Estimates from a network trained on simulations for possibly hypothetical materials:

Na3SiH8 (I-42m) was studied in ML-DFT (r2SCAN), where its CBM effective mass equals 0.78 m₀.
Within ML-r²SCAN+rVV10, FeAg8Bi7O16 (Aem2) is found to have a CBM effective mass of 0.73 m₀.